Estimates, from a fitted model

Columns: ML-estimated bulk modulus [gigapascals]; ML-estimated Debye temperature [K]
Fe0.92Al0.08B is 230, 729
Ti2Sr is 39.5, 233
Si2N is 94, 681
Mg4Ge2N is 74, 427
RhCo2Si is 246, 401
CoSeF is 61, 297
Ti0.2Te0.8 is 37.1, 187
Ru1.6Co0.4P is 236, 383
Fe3Ho4O8 is 135, 348
La3RbO8 is 94, 350
Sn3LaLi9H3F27 is 41.9, 370
Mg3Al8Si6Ni is 80, 470
K2Cs2BOF5 is 25.5, 203
Zn4Nd is 74, 298
WO8P2 is 46.3, 404
La2Sn2Se7 [Fd-3m] is 59, 219
Li3Sb5O14 is 133, 520
Nb2Ta3Se4 is 92, 249
La5S9 is 76, 314
SbCoNb is 156, 342
KC3 [I4/mcm] is 24.7, 289
MgSrPI is 37.6, 257
CoBaSi4N7 is 161, 647
C3O2 is 8.1, 243
scheelite-type MoEuO4 is 86, 344
Eu0.77Ba0.23O is 96, 322
Tm2Hf2Se7 is 54, 211
Mn2DySi2 is 114, 447
Zn2PdSr is 55, 222
HfMgTiO5 is 155, 534
Ti2O is 191, 629
SiSnS is 50.0, 287